| Formula | Space group | System | Theory | Remark | Result |
|---|---|---|---|---|---|
| LuNbON2 | P1 | - | ML-DFT (r2SCAN) | - | average electron effective mass 1.0 m_0 |
| NaCu3O2 | Ibam, #72 | - | ML-hybrid DFT (HSE06) | - | low-frequency dielectric constant 7 |
| amorphous 72.6SiO2–19.7K2O–7.6Na2O (mol%) | - | - | ML-r2SCAN+rVV10 | a learned potential made the glass | material density 2.3 g/cm3 |
| WSe2 monolayer contacted by Cr(110) | - | - | ML-r2SCAN+rVV10 | - | ideal work of separation (unrelaxed) 1.4 J m-2 |
| CsInI2 | Amm2, #38 | - | ML-r2SCAN+rVV10 | - | predicted electronic band gap 1.6 eV |
| Zn2TeO5 | Cmcm | - | ML-DFT (r2SCAN) | - | bulk modulus 142 GPa |
| tetragonal Ba2ZnN2(101) on trigonal Ge2Sb2Te5(0001) | - | - | ML-r2SCAN+rVV10 with HSE06 band edges | - | barrier height for holes going from the film to the substrate 0.0 eV |
| hexagonal BeO(10-10) on tetragonal AgInSe2(101) | - | - | ML-r2SCAN+rVV10 with HSE06 band edges | - | barrier height for holes going from the film to the substrate -3.0 eV |
| BeBr2 | Ibam, #72 | - | ML-r2SCAN+rVV10 | - | m_h* 2.8 m_0 |
| interface between Ru2Si and 3C-SiC(001) | - | - | ML-DFT (r2SCAN) | - | interfacial energy 1.6 J m-2 |
| V | Im-3m, #229 | Sn at infinite dilution | ML-DFT (r2SCAN) | - | enthalpy of dissolution of the solute from its elemental form -0.5 eV |
| Ti2Be2As2PtO13 | R3m, #160 | - | ML-DFT (r2SCAN) | - | bulk modulus 193 GPa |
| RbDyS2 | R-3m, #166 | 300 K | ML-r2SCAN+rVV10 | - | lattice thermal conductivity κ_pure of isotopically pure material 5 W/m·K |
| RuCu3 | R-3m, #166 | (10-11) facet | ML-DFT-PBEsol | - | surface energy γ 2.1 J m-2 |
| Y2Zr3Al4 | Cm, #8 | - | ML-DFT (r2SCAN) | - | plasma frequency ω_p 2.1 eV |
| Ag | P63/mmc, #194 | Te at infinite dilution | ML-DFT (r2SCAN) | - | enthalpy of dissolution of the solute from its elemental form 0.2 eV |
| SrTi5O11 | P21/c, #14 | point defect Cr_Ti | an ML model of the study of a defect (r2SCAN, against HSE06's band edges) | further charges may be stable | formation energy of the defect with the Fermi level at mid-gap, under growth conditions that favour it 0.3 eV |
| Fr2SrF4 | Pbam, #55 | - | ML-hybrid DFT (HSE06) | - | predicted electronic band gap 6.7 eV |
| Ga(010) on a KBr(001) substrate | - | - | ML-r2SCAN+rVV10 with HSE06 band edges | - | n-type SBH 3.1 eV |
| Ba2GeO4 | Fddd, #70 | - | ML-DFT (r2SCAN) | - | high-frequency dielectric constant ε_∞ 3.2 |
| interface of In0.25Ga0.75As0.3125Sb0.6875 with InAs0.75P0.25 on a (001) In0.25Ga0.75As substrate | - | - | ML-HSE06 + SOC | this method failed a lab check | barrier height for electrons going from the first layer to the second layer -0.6 eV |
| Y4PtAg3 | P4/mmm, #123 | - | ML-DFT (r2SCAN) | - | predicted electronic band gap 0.0 eV |
| CaNiGe3 | Cmmm, #65 | (1 3 1) facet | ML-DFT (r2SCAN) | - | surface energy γ 0.9 J m-2 |
| Nb4BiSe | P4mm, #99 | (1 0 5) facet | ML-DFT (LDA) | - | surface energy γ 1.3 J m-2 |